{"compound": "GaAlS2", "space_group": "R3m", "method": "ML-r²SCAN+rVV10", "electron effective mass [electron masses]": 0.57}
{"compound": "CsLi2BS3", "space_group": "Cmc2_1", "method": "ML-r2SCAN meta-GGA", "electron effective mass [electron masses]": 1.46}
{"compound": "AlNbMoO6", "space_group": "P4_2nm", "method": "ML-r²SCAN+U", "electron effective mass [electron masses]": 4.4}
{"compound": "CaLu4ON4", "space_group": "I4/m", "method": "ML-r2SCAN meta-GGA", "electron effective mass [electron masses]": 0.30}
{"compound": "SrBe2AsN", "space_group": "Cmcm", "method": "ML-r2SCAN meta-GGA", "electron effective mass [electron masses]": 0.44}
{"compound": "C14H16S4", "space_group": "P-1", "method": "ML-r²SCAN+rVV10", "electron effective mass [electron masses]": 3.1}
{"compound": "Sr2YNi2CoO7", "space_group": "Fmmm", "method": "ML-r²SCAN+U", "electron effective mass [electron masses]": 1.59}
{"compound": "Al7H5Cl2FN2O3", "space_group": "P-1", "method": "ML-r²SCAN+rVV10", "electron effective mass [electron masses]": 1.13}
{"compound": "K2MnY2O6", "space_group": "C2/m", "method": "ML-r²SCAN+U", "electron effective mass [electron masses]": 7.9}
{"compound": "K4HfTiZn2Se8", "space_group": "I-42m", "method": "ML-r2SCAN meta-GGA", "electron effective mass [electron masses]": 2.13}
{"compound": "YICl", "space_group": "C2/m", "method": "ML-r²SCAN+rVV10", "electron effective mass [electron masses]": 1.48}
{"compound": "Pb5SnCl12", "space_group": "C2/m", "method": "ML-r²SCAN+rVV10", "electron effective mass [electron masses]": 0.67}